{"formula": "AuCe4Te5(130) surface", "sg": "I4", "xc": "ML-r²SCAN+rVV10", "surface energy [J/m2]": 0.62}
{"formula": "CaPt2Cu4", "sg": "P4_2/mnm", "xc": "ML-r2SCAN", "bulk modulus [GPa]": 138}
{"formula": "amorphous Pb55Ba33Bi12 oxide", "xc": "ML-r2SCAN", "remark": "a learned potential made the glass", "static dielectric constant": 15.8}
{"formula": "ordered Ba0.75Sr0.25MoO4", "sg": "P1", "xc": "ML-r²SCAN, quasi-harmonic to first order", "mean linear thermal expansion at 300 K by r2SCAN [10⁻⁶/K]": 13.3}